Properties predicted by machine learning for materials that may not exist (not calculations).

When Ti4MnGa3 (P4/mmm) is calculated with ML-r2SCAN, the Drude plasma energy ħΩ_p is 2.96 eV.

When Mn42Co7Ge5 (P4mm) is calculated with ML-r2SCAN, the Drude plasma energy ħΩ_p is 1.85 eV.